# Learned estimates of DFT results for materials that may not exist

ML-r²SCAN run on Al2GaIn4 [R-3m] (remark: probably metallic, and in good metals electrons carry most of the heat) finished: minimum lattice thermal conductivity = 0.412 W/(m K)
ML-r²SCAN run on FrBH4 [Pnma] finished: minimum lattice thermal conductivity = 0.438 W/(m K)
ML-r²SCAN run on Cu4In3P [I4/mcm] (remark: probably metallic, and in good metals electrons carry most of the heat) finished: minimum lattice thermal conductivity = 0.674 W/(m K)
ML-r²SCAN+rVV10 run on Sc6GeTe5 [C2/m] (remark: probably metallic, and in good metals electrons carry most of the heat) finished: minimum lattice thermal conductivity = 0.652 W/(m K)
ML-r²SCAN+rVV10 run on LaAgP2S6 [P4/ncc] finished: minimum lattice thermal conductivity = 0.535 W/(m K)
ML-r²SCAN run on Co3Ca3N5 [P-1] (remark: probably metallic, and in good metals electrons carry most of the heat) finished: minimum lattice thermal conductivity = 1.37 W/(m K)
ML-r²SCAN+rVV10 run on AgSb3Te2 [P-3m1] (remark: probably metallic, and in good metals electrons carry most of the heat) finished: minimum lattice thermal conductivity = 0.414 W/(m K)
ML-r²SCAN+rVV10 run on La4NSe2Te [P2/m] (remark: probably metallic, and in good metals electrons carry most of the heat) finished: minimum lattice thermal conductivity = 0.578 W/(m K)
ML-r²SCAN run on Bi2O6S [Ccce] finished: minimum lattice thermal conductivity = 0.98 W/(m K)
ML-r²SCAN run on Ac5MgN6 [C2/m] (remark: probably metallic, and in good metals electrons carry most of the heat) finished: minimum lattice thermal conductivity = 0.692 W/(m K)
ML-r²SCAN+rVV10 run on PTeS2 [P1] finished: minimum lattice thermal conductivity = 0.300 W/(m K)
ML-r²SCAN run on BiIr2Ta [Fm-3m] (remark: probably metallic, and in good metals electrons carry most of the heat) finished: minimum lattice thermal conductivity = 0.480 W/(m K)
ML-r²SCAN run on Rh2Ni3Ta2 [C2/m] (remark: probably metallic, and in good metals electrons carry most of the heat) finished: minimum lattice thermal conductivity = 1.04 W/(m K)
ML-r²SCAN run on ZnPrLaLi2Ge2 [P4/nmm] (remark: probably metallic, and in good metals electrons carry most of the heat) finished: minimum lattice thermal conductivity = 0.735 W/(m K)
ML-r²SCAN run on Zr2RhGa8 [P4/mmm] (remark: probably metallic, and in good metals electrons carry most of the heat) finished: minimum lattice thermal conductivity = 0.826 W/(m K)
ML-r²SCAN run on Ga12SiGe5Rh19F [Fmm2] (remark: probably metallic, and in good metals electrons carry most of the heat) finished: minimum lattice thermal conductivity = 1.02 W/(m K)
ML-r²SCAN+rVV10 run on La4GaGeSe2 [P2/m] (remark: probably metallic, and in good metals electrons carry most of the heat) finished: minimum lattice thermal conductivity = 0.499 W/(m K)
ML-r²SCAN+U run on V4PtNiO12 [C2] finished: minimum lattice thermal conductivity = 0.92 W/(m K)
ML-r²SCAN+rVV10 run on BiNaS2 [R-3m] finished: minimum lattice thermal conductivity = 0.585 W/(m K)
ML-r²SCAN run on RuMo5W6 [I-42m] (remark: probably metallic, and in good metals electrons carry most of the heat) finished: minimum lattice thermal conductivity = 1.05 W/(m K)
ML-r²SCAN run on La2Ag2Mg [C2/c] (remark: probably metallic, and in good metals electrons carry most of the heat) finished: minimum lattice thermal conductivity = 0.383 W/(m K)
ML-r²SCAN run on NiCe2 [Pnma] (remark: probably metallic, and in good metals electrons carry most of the heat) finished: minimum lattice thermal conductivity = 0.405 W/(m K)
ML-r²SCAN run on Rh5ZrSi [P-43m] (remark: probably metallic, and in good metals electrons carry most of the heat) finished: minimum lattice thermal conductivity = 1.16 W/(m K)
ML-r²SCAN run on CuTa8 [I4/mmm] (remark: probably metallic, and in good metals electrons carry most of the heat) finished: minimum lattice thermal conductivity = 0.651 W/(m K)
ML-r²SCAN+rVV10 run on Be3GeS5 [C222_1] finished: minimum lattice thermal conductivity = 1.30 W/(m K)
ML-r²SCAN run on Al3Pa4 [P6/mmm] (remark: probably metallic, and in good metals electrons carry most of the heat) finished: minimum lattice thermal conductivity = 0.632 W/(m K)
ML-r²SCAN run on PdSrTe [P6_3/mmc] finished: minimum lattice thermal conductivity = 0.491 W/(m K)
ML-r²SCAN run on SrSe2In5 [Immm] (remark: probably metallic, and in good metals electrons carry most of the heat) finished: minimum lattice thermal conductivity = 0.387 W/(m K)
ML-r²SCAN run on Sr3Ag2Ga9 [Immm] (remark: probably metallic, and in good metals electrons carry most of the heat) finished: minimum lattice thermal conductivity = 0.674 W/(m K)
ML-r²SCAN run on YMgGa7Ni4 [R-3m] (remark: probably metallic, and in good metals electrons carry most of the heat) finished: minimum lattice thermal conductivity = 0.94 W/(m K)
ML-r²SCAN run on Zn5NbAl6 [Cmmm] (remark: probably metallic, and in good metals electrons carry most of the heat) finished: minimum lattice thermal conductivity = 1.02 W/(m K)
ML-r²SCAN run on Ag6Se2SO [Amm2] (remark: probably metallic, and in good metals electrons carry most of the heat) finished: minimum lattice thermal conductivity = 0.429 W/(m K)